CsRb$_2$CdF$_5$ (I4/mcm, no. 140) | ML-r²SCAN+rVV10 shifted to the HSE06 gap | efficiency of an ideal solar cell 0.5 μm thick by direct absorption: 0.0 %
SrBi$_2$TiO$_6$ (R3, no. 146) | ML-r2SCAN | transverse sound speed: 1.61 km/s